intermetallic Sc3Pt4 [Immm, No. 71]
functional: ML-r2SCAN
unscreened plasma energy of free electrons: 4.67 eV

Cr5Cu2Te [I4/mcm]
functional: ML-r2SCAN
unscreened plasma energy of free electrons: 1.94 eV

intermetallic FeHfZnAl [F-43m, No. 216]
functional: ML-r2SCAN
unscreened plasma energy of free electrons: 2.87 eV

strontium aluminum arsenide (Sr2AlAs) [Amm2, No. 38]
functional: ML-r²SCAN+rVV10
unscreened plasma energy of free electrons: 2.05 eV